Surrogate-model predictions for known or invented materials (not first-principles results).

When the Ag-Au-Zn compound Ag6Au5Zn (space group Cmmm) is calculated with ML-r2SCAN meta-GGA, the ε_2^inter(5 eV) is 4.19.